Machine-learning estimates, not calculations

Im-3m Ta(110) on Fddd TiSi2(111) | ML-predicted r2SCAN+rVV10 | work of separation (WoS) 3.88 J/m²
orthorhombic BaI2(001) covered by MAX-phase Ti2GaN(0001) | ML-predicted r2SCAN+rVV10 (remark: this method failed a lab check: work of separation) | work of separation (WoS) 0.94 J/m²
cubic PbSe(111) covered by pyrite-type PdAs2(111) | ML-predicted r2SCAN+rVV10 (remark: this method failed a lab check: work of separation) | work of separation (WoS) 0.94 J/m²
β-Ta2N(0001) covered by trigonal Ti6O(0001) | ML-predicted r2SCAN+rVV10 | work of separation (WoS) 6.56 J/m²